Estimates, from a fitted model

Columns: ML-estimated band gap [eV]; ML-estimated thermal conductivity [W/m·K]; ML-estimated static dielectric constant; ML-estimated elastic modulus [GPa]
InP0.99Bi0.01, 1.29, 31.4, 12.9, 80
Ba0.6Eu1.4NaCu3S5, 1.08, 1.05, 14.6, 66
Be0.99Bi0.01O, 7.78, 148, 7.5, 360
Ba0.7Sr0.3LiC3N3O3 [C2/c], 5.00, 2.36, 7.1, 55
CdFe3Si2HO9, 2.83, 2.36, 10.1, 120
Mg2Ge0.7Si0.3, 0.71, 3.88, 21.3, 110
Cd4Al5KTe12, 2.11, 0.85, 10.3, 35
K2Sn10As3Se12Br9, 1.69, 0.61, 24.1, 25